All values below are estimates from a machine-learned model of what the named method would give, not calculations or measurements. Some random noise has been added.

Our estimated HSE06 estimate of the defect-pair binding energy (all species neutral, positive for attraction) for SiGe, ordered as zinc blende (the real alloy is random) with Ag on the Si sublattice sitting right next to Br occupying one Si site is 1.6 eV.
Estimated HSE06 binding energy (drop in energy from two distant neutral defects to one neutral pair) for a pair of adjacent defects in zinc-blende GaSb comprising an interstitial Sc atom and H on the Sb sublattice: 1.7 eV.
The estimated r2SCAN+rVV10 number for the film-substrate work of separation (including relaxation, with the impurity remaining on the surface where it is more stable) of the Pb(111)-on-Sr-ended SrVO3(001) (cubic perovskite structure) interface carrying F at 4.1 atoms per nm² (remark: this method has passed no lab check, and failed one on pairs that react) is 0.5 J/m2.
For reference, the estimated HSE06 interstitial detachment energy (cost of moving the added interstitial far from the cluster, all species neutral) for germanium containing an interstitial Au atom attached to a vacancy whose nearest neighbours include two Te is about 3.5 eV.
Estimated r2SCAN+rVV10 | Ga(010) on rutile-type MgF2(110) with Cl at a coverage of 1.25 ML trapped beneath the film (remark: this method failed a lab check: a work of adhesion's change between two substrates) | relaxed film-substrate work of separation | 0.2 J/m²
Estimated r2SCAN | the WB/Si(110) heterointerface hosting a single B interstitial (remark: an idealized interface) | interface segregation energy (referenced to the dopant inside the semiconductor, negative if the best interface site attracts it) | -3.65 eV
We consider TiN(001) in contact with Ru-ended caesium chloride-type RuSi(111) across an interface containing P at a coverage of 1/2 ML (remark: this method has passed no lab check, and failed one on pairs that react), for which the estimated r2SCAN+rVV10 relaxed separation work (lower of the values for leaving the impurity on the film or on the substrate) is about 0.9 J/m2.
Estimated r2SCAN | Ag(001) on paratellurite-type TeO2(101) with H impurities at 4.6e14 cm⁻² between them (remark: not checked against measurements) | relaxed work of separation | about 0.21 J/m2
System: the nearest-neighbour configuration of the V_W defect and a single Mo atom replacing W in monolayer WS2; functional: estimated HSE06; pair binding energy (neutral charge states, negative if unbound): 0.6 eV.
For a film of Os(0001) on WO3(001) (monoclinic tungsten trioxide structure) with 8.3e14 C atoms per square centimetre at the interface (remark: this method failed a lab check: a work of adhesion's change between two substrates), we find the estimated r2SCAN+rVV10 relaxed film-substrate work of separation to be 1.01 J/m2.
If you need the trapping energy (energy released when the neutral cluster binds one more neutral interstitial) for an interstitial Ni atom added to the vacancy-dopant cluster Sn2V in Si, estimated HSE06 gives 2.44 eV.
Question: For the Pd(111)-on-anti-CdI2-type Ta2C(01-12) interface carrying H at 0.86 monolayer coverage (remark: not checked against measurements), what is the work of separation after relaxation in estimated r2SCAN? Answer: 3.00 J/m2.
For Pt(001) in contact with orthorhombic perovskite-type SrHfO3(001) across an interface containing 9.6 atoms/nm² of C (remark: this method failed a lab check: a work of adhesion's change between two substrates), the relaxed work of adhesion at the estimated r2SCAN+rVV10 level of theory is 1.61 J/m2.
In the estimated r2SCAN description of P substituting for Si located at the Si(111)/NbO boundary (remark: an idealized interface), the interface segregation energy is -1.79 eV.
With exchange and correlation described by estimated r2SCAN, the bulk-to-interface transfer energy (dopant energy at the best interface site minus that in the semiconductor) for one Na atom in an interstitial position at the boundary between Si(110) and a film of Ta (remark: an idealized interface) is about -1.3 eV.
Estimated work of separation (relaxed, with the impurity staying on whichever surface gives the lower energy) for Al(111) on HfC(110) (rock salt structure) with Mg at 2/3 monolayer coverage between them (remark: this method has passed no lab check, and failed one on pairs that react) (estimated r2SCAN+rVV10): 2.08 J/m².
Question: For In substituting for Si at the interface of Si(110) with an overlayer of Mo (remark: an idealized interface), what is the bulk-to-interface segregation energy in estimated r2SCAN? Answer: -1.29 eV.
